ML estimates for materials that may not exist (not simulated directly)

Ca3Si (#63) / ML-r²SCAN+rVV10 / lowest plasma frequency ωp 1.27 eV
Sr6AgGa (#139) / ML-r²SCAN / lowest plasma frequency ωp 2.46 eV
PtAlO2 (#194) / ML-r²SCAN / lowest plasma frequency ωp 0.59 eV
Si6GeAg5 (#10) / ML-r²SCAN / lowest plasma frequency ωp 2.71 eV